# Output of a DFT surrogate for materials that may not exist (not simulated directly)

When Ca₂₁O₃₂Sr₃Zr₄ [R3̄c] is calculated with ML-r2SCANh (remark: without LO-TO splitting), the ω_max(Γ) is 660 1/cm.